Rough figures, taken from calculations and perturbed at random

sapphire (Al₂O₃), carbon at the oxygen position next to titanium at the aluminum position (C_O–Ti_Al) by approximate HSE06 → pair binding energy (energy released on pairing) for Fermi energy at mid-gap 1.96 eV
β-Ga₂O₃ (space group C2/m, #12), chlorine at the oxygen position next to sulfur at the oxygen position (Cl_O–S_O) by approximate HSE06 → pair binding energy (energy released on pairing) for (Cl_O-S_O) (q = +3) formed from Cl_O (q = +1) + S_O (q = +2) -0.65 eV
monoclinic O₂Zr (space group P2₁/c, #14), niobium at the zirconium position next to strontium at the zirconium position (Nb_Zr–Sr_Zr) by approximate HSE06 → pair binding energy (energy released on pairing) for (Nb_Zr-Sr_Zr) (q = -3) formed from Nb_Zr (q = -1) + Sr_Zr (q = -2) 0.46 eV
HfO2 (space group Pca21), F on O's site next to Ti on Hf's site by approximate HSE06 → pair binding energy (energy released on pairing) for (F_O-Ti_Hf) (q = -1) formed from F_O (q = +1) + Ti_Hf (q = -2) 0.71 eV
4H-CSi (space group P6₃mc, #186), phosphorus at the silicon position next to vanadium at the silicon position by approximate HSE06 → trap depth Ec − Et (1+/2+) 3.18 eV